These calculated values have been blurred a little, so none is exact

monoclinic HfO2, complex of Al at a Hf site and a S atom occupying an O site; approximate HSE06 (remark: the host may rearrange around Al_Hf–S_O(+5); Al_Hf–S_O(+5) may not be converged; the host may rearrange around S_O(+6); S_O(+6) may not be converged; a level of Al_Hf–S_O may be missing); binding energy of the complex formed via Al_Hf(-1) + S_O(+6) → Al_Hf–S_O(+5): 4.36 eV
4H-SiC, Ge at a site normally held by Si adjacent to one C atom in place of a host Si atom; approximate HSE06; binding energy evaluated at mid-gap: 0.31 eV